Rough figures, taken from calculations and perturbed at random.

For the Ag(Sc) alloy at 550 K, the approximate r2SCAN minimum segregation energy is about -0.09 eV.
Checked the approximate HSE06 metastable Ec − ε(0/1-) for F on O's site next to Ga on Al's site in θ-Al2O3 (C2/m) and got about 1.56 eV.
In the approximate r2SCAN+rVV10 with HSE06 band edges description of an Ir₂P(111) contact on Be₂C(111) (remark: this method failed a lab check: a barrier's change between two metals on one substrate), the p-type Schottky barrier height is about 0.6 eV.
Note on diffusion of Rh-site Ag via Rh vacancies in Rh: peak energy of the highest guest-atom jump with approximate r2SCAN is about 1.32 eV.
The approximate HSE06 prediction for the ΔE (substituting for Ga in bulk In₀.₅Ga₀.₅P, relative to the main interface site) of Mn in place of Ga or In at the interface of In0.5Ga0.5P on GaAs(001) (1.56×10¹⁴ per cm²) is about 0.10 eV.
For the energy of vacancy formation for W migration by the vacancy mechanism in Cu (Fm-3m, fcc, on Cu's site, paired with a vacancy of Cu), the approximate r2SCAN value is about 1.2 eV.
The entry for a F dopant on an O site neighboring a Si dopant on a Hf site in baddeleyite-type HfO₂ records the approximate HSE06 ε(1+/0) − Ev as about 4.9 eV.
Approximate r2SCAN predicts the E_seg per defect for a (101̄1) grain boundary of ruthenium whose interstitial holes 1 and 3 are both filled by C to be about -0.6 eV.
The approximate HSE06 data give the energy barrier for migration along [1 0 1] for Ta diffusing interstitially in HfO₂ (P2₁/c, monoclinic, doubly positive, unpaired electrons: 1) as about 2.00 eV.
Property: conduction band offset ΔEc (positive if lower in the bottom layer); system: a vertical LaOBr/GeS heterostructure of monolayers; approximate r2SCAN+rVV10 with HSE06 band edges value: about 1.02 eV.
In the case of Na diffusing interstitially in Al₂O₃ (R3̄c, corundum, singly positive), the migration energy for two-dimensional diffusion in the (0 0 1) plane from approximate HSE06 is 2.80 eV.
The short answer is that the approximate HSE06 E_bind for neutral pair from neutral constituents (positive means attraction) for a C dopant on a B site neighboring H in an interstitial position in hexagonal BN is about 3.56 eV.
Approximate HSE06 | a S dopant on a N site neighboring a Sc dopant on an Al site in AlN | E_bind for Fermi energy at the conduction band edge (positive means attraction) | 0.35 eV
For a system consisting of a Li dopant on a Mg site neighboring an O vacancy in MgO, the approximate HSE06 ε(0/1-) − Ev is 4.39 eV.
